Surrogate-model predictions

ML-r2SCAN+rVV10 run on Co2AlSi2(01-11) on top of PaAs(100) finished: W_sep = 2.28 J m⁻²
ML-r2SCAN+rVV10 run on P4/mmm TiAlN2(110) [rock salt (100)] on R3m GeTe(11-20) (remark: this method failed a lab check: work of separation) finished: W_sep = 0.85 J m⁻²
ML-r2SCAN+rVV10 run on BAsO4(100) on top of hexagonal CdSe(10-10) finished: W_sep = 0.49 J m⁻²
ML-r2SCAN+rVV10 run on Sc5Si3(0001) on top of Er2O2Se(0001) (remark: this method failed a lab check: work of separation) finished: W_sep = 1.91 J m⁻²
ML-r2SCAN+rVV10 run on La(001) deposited on Y-terminated YB2(0001) (aluminium diboride structure) (remark: this method has passed no lab check, and failed one on pairs that react) finished: W_sep = 1.6 J m⁻²
ML-r2SCAN+rVV10 run on Rh2P(110) on top of BaMoO4(001) (remark: this method failed a lab check: work of separation) finished: W_sep = 0.78 J m⁻²
ML-r2SCAN+rVV10 run on Ti2C(100) on top of TaRu(101) finished: W_sep = 4.02 J m⁻²
ML-r2SCAN+rVV10 run on Ag(100) on top of LaPd3(111) finished: W_sep = 2.2 J m⁻²
ML-r2SCAN+rVV10 run on Ir(001) deposited on NiSi(111) (MnP structure) (remark: this method has passed no lab check, and failed one on pairs that react) finished: W_sep = 4.89 J m⁻²
ML-r2SCAN+rVV10 run on Pd2B(110) on top of TaN(10-10) (P-6m2) finished: W_sep = 1.54 J m⁻²
ML-r2SCAN+rVV10 run on Y2C3(110) on top of CaMg2N2(10-11) (remark: this method failed a lab check: work of separation) finished: W_sep = 1.53 J m⁻²
ML-r2SCAN+rVV10 run on LaRh2(111) on top of Ir2P(111) finished: W_sep = 2.97 J m⁻²
ML-r2SCAN+rVV10 run on Sn(110) on top of MgO(100) (remark: this method failed a lab check: work of separation) finished: W_sep = 0.41 J m⁻²
ML-r2SCAN+rVV10 run on Fdd2 Sr3As4(010) on P63mc InN(11-20) finished: W_sep = 0.95 J m⁻²
ML-r2SCAN+rVV10 run on Pm-3m YZn(110) on F-43m SiC(110) (remark: this method failed a lab check: work of separation) finished: W_sep = 3.06 J m⁻²
ML-r2SCAN+rVV10 run on CaS(100) on top of ZnSiAs2(100) finished: W_sep = 0.32 J m⁻²